amorphous Zr<sub>17.9</sub>La<sub>10.2</sub>Hf<sub>7</sub>O<sub>65</sub> | ML-r2SCAN with HSE06's shift (remark: a learned potential made the glass; this method failed a lab check) | predicted Tauc bandgap E<sub>g</sub>: 5.23 eV
amorphous Ta<sub>20.1</sub>B<sub>11.8</sub>O<sub>68.1</sub> | ML-r2SCAN with HSE06's shift (remark: a learned potential made the glass; this method failed a lab check) | predicted Tauc bandgap E<sub>g</sub>: 4.84 eV
amorphous Ge53As47 | ML-r2SCAN with HSE06's shift (remark: a learned potential made the glass; this method failed a lab check) | predicted Tauc bandgap E<sub>g</sub>: 0.58 eV
amorphous cobalt-hafnium-tellurium (59 at.% Co, 13 at.% Hf and 28 at.% Te) | ML-r2SCAN with HSE06's shift (remark: a learned potential made the glass; this method failed a lab check) | predicted Tauc bandgap E<sub>g</sub>: 2.26 eV
amorphous antimony-tellurium-selenium-sulfur (26 at.% Sb, 10 at.% Te, 20 at.% Se and 44 at.% S) | ML-r2SCAN with HSE06's shift (remark: a learned potential made the glass; this method failed a lab check) | predicted Tauc bandgap E<sub>g</sub>: 1.20 eV
amorphous germanium-antimony-tellurium-selenium (12 at.% Ge, 14 at.% Sb, 66 at.% Te and 8 at.% Se) | ML-r2SCAN with HSE06's shift (remark: a learned potential made the glass; this method failed a lab check) | predicted Tauc bandgap E<sub>g</sub>: 0.61 eV
amorphous Si62Ti29Zr9 oxide | ML-r2SCAN with HSE06's shift (remark: a learned potential made the glass; this method failed a lab check) | predicted Tauc bandgap E<sub>g</sub>: 4.72 eV
amorphous arsenic-antimony-tellurium-selenium (15 at.% As, 40 at.% Sb, 19 at.% Te and 26 at.% Se) | ML-r2SCAN with HSE06's shift (remark: a learned potential made the glass; this method failed a lab check) | predicted Tauc bandgap E<sub>g</sub>: 0.71 eV
amorphous Al<sub>21.4</sub>Ge<sub>15.5</sub>O<sub>63.1</sub> | ML-r2SCAN with HSE06's shift (remark: a learned potential made the glass; this method failed a lab check) | predicted Tauc bandgap E<sub>g</sub>: 4.58 eV
amorphous strontium-arsenic-sulfur (24 at.% Sr, 17 at.% As and 59 at.% S) | ML-r2SCAN with HSE06's shift (remark: a learned potential made the glass; this method failed a lab check) | predicted Tauc bandgap E<sub>g</sub>: 2.67 eV
amorphous Nb<sub>20</sub>Ti<sub>4.4</sub>Ta<sub>3.2</sub>Si<sub>1.8</sub>O<sub>70.5</sub> | ML-r2SCAN with HSE06's shift (remark: a learned potential made the glass; this method failed a lab check) | predicted Tauc bandgap E<sub>g</sub>: 4.19 eV
amorphous Ta<sub>20.4</sub>Y<sub>11.5</sub>O<sub>68.2</sub> | ML-r2SCAN with HSE06's shift (remark: a learned potential made the glass; this method failed a lab check) | predicted Tauc bandgap E<sub>g</sub>: 4.86 eV
amorphous Si<sub>23.7</sub>Ti<sub>11.9</sub>Al<sub>2.7</sub>O<sub>34.5</sub>N<sub>27.1</sub> | ML-r2SCAN with HSE06's shift (remark: a learned potential made the glass; this method failed a lab check) | predicted Tauc bandgap E<sub>g</sub>: 3.47 eV
amorphous Hf<sub>23.5</sub>Zr<sub>12.7</sub>O<sub>46.6</sub>N<sub>17.2</sub> | ML-r2SCAN with HSE06's shift (remark: a learned potential made the glass; this method failed a lab check) | predicted Tauc bandgap E<sub>g</sub>: 3.57 eV
amorphous BTiOx (B:Ti = 51:49) | ML-r2SCAN with HSE06's shift (remark: a learned potential made the glass; this method failed a lab check) | predicted Tauc bandgap E<sub>g</sub>: 4.26 eV
amorphous Te53K31P11Na5 oxide | ML-r2SCAN with HSE06's shift (remark: a learned potential made the glass; this method failed a lab check) | predicted Tauc bandgap E<sub>g</sub>: 3.74 eV